Estimates from a network trained on simulations (not first-principles results):

An O interstitial in Ba3SrO4 (P1) (under the most favorable growth conditions for the defect) was studied in ML-r2SCAN with HSE06 band edges (remark: further charges may be stable), where its formation energy with the Fermi level at midgap equals 0.5 eV. Within ML-HSE06, Y8GaSb7O24 (R-3) (remark: without LO-TO splitting) is found to have a highest Γ-point phonon frequency of 749 1/cm.